Estimates for ideal, clean interfaces

Fm-3m CaS(100) on Fm-3m LiBr(100); estimated r2SCAN+rVV10; work of interfacial separation 0.7 J/m2
LaMg2(110) [Fd-3m]/Na(100) [Im-3m] interface; estimated r2SCAN+rVV10; work of interfacial separation 0.9 J/m2
SrSb2O6(10-12) [P-31m]/CaTiO3(010) [Pnma] interface; estimated r2SCAN+rVV10; work of interfacial separation 1.4 J/m2
Co2FeAl(111) [Fm-3m]/LaOS(110) [Cmce] interface; estimated r2SCAN+rVV10 (remark: this method failed a lab check: work of separation); work of interfacial separation 2.1 J/m2
P4/mbm Mo3B2(201) on Fmmm Rb2P3(111); estimated r2SCAN+rVV10 (remark: this method failed a lab check: work of separation); work of interfacial separation 1.3 J/m2
PdTe(0001) [P63/mmc]/Na2S(111) [Fm-3m] interface; estimated r2SCAN+rVV10 (remark: this method failed a lab check: work of separation); work of interfacial separation 0.7 J/m2
Be(0001) on Sr-ended SrHfO3(101); estimated r2SCAN+rVV10 (remark: this method failed a lab check: a work of adhesion's change between two substrates); work of separation (WoS) 1.3 J/m2
Zn3Mo2O9(001) [P21/m]/MgTe(11-20) [P63mc] interface; estimated r2SCAN+rVV10; work of interfacial separation 1.2 J/m2
AlO2H(100) [Pnma]/NdSe2(100) [P21/c] interface; estimated r2SCAN+rVV10; work of interfacial separation 0.6 J/m2
Ag3Sn(001) [Pmmn]/TaB(111) [Cmcm] interface; estimated r2SCAN+rVV10; work of interfacial separation 2.3 J/m2
P213 RuGe(100) on Fm-3m HfO2(110); estimated r2SCAN+rVV10; work of interfacial separation 1.4 J/m2
FeRh(100) [Pm-3m]/Cu6Sn5(001) [C2/c] interface; estimated r2SCAN+rVV10; work of interfacial separation 3.2 J/m2